Within ML-r²SCAN, PbSnCl6 (R3) is found to have an optical dielectric constant calculated with r2SCAN of 3.5.

Within ML-r²SCAN, triclinic Zr₄P₈S₂₁O₃ (P1) is found to have an ε_∞ of 5.1.

GdTi2Al7O14 (C2/m) was studied in ML-HSE, where its ε_∞ equals 3.5.

monoclinic Hf₃Sn₂Ge₄O₁₈ (Pm) was studied in ML-r²SCAN, where its ε_∞ equals 3.8.

Within ML-r²SCAN, monoclinic Ce₂MgN₂Se₂ (C2/m) is found to have an ε_∞ of 10.

CsLiMgH4 (P63) was studied in ML-HSE, where its ε_∞ equals 2.9.

cubic SrPbHfGeO₆ (F4̄3m) was studied in ML-r²SCAN, where its optical dielectric constant calculated with r2SCAN equals 4.9.

Within ML-r²SCAN, weberite-type La₃NbO₇ (Pnma) is found to have an ε_∞ of 4.6.

Within ML-r²SCAN, rhombohedral K₄YAc₃O₈ (R3̄m) is found to have an ε_∞ of 3.4.

Within ML-r²SCAN, monoclinic K₂CaSrH₆ (P2₁/c) is found to have an optical dielectric constant calculated with r2SCAN of 2.9.

hexagonal Ca₅(PO₄)₃Cl (P6₃) was studied in ML-r²SCAN, where its optical dielectric constant calculated with r2SCAN equals 2.9.

orthorhombic LiHCl₂ (Pnnm) was studied in ML-r2SCANh, where its ε_∞ equals 2.6.

rhombohedral KSb₃As₂P₂O₁₅ (R3) was studied in ML-HSE06, on the structure from r2SCAN, where its optical dielectric constant ε_∞ calculated with HSE06 equals 3.1.

Within ML-r²SCAN, monoclinic ZnWO₄ (C2/m) is found to have an optical dielectric constant calculated with r2SCAN of 3.9.

Within ML-HSEsol, Cu3VTe4 (P-43m) is found to have an ε_∞ of 9.

Within ML-r²SCAN, rhombohedral LiSr₃Be₃(LaO₃)₃F₄ (R3m) is found to have an ε_∞ of 3.4.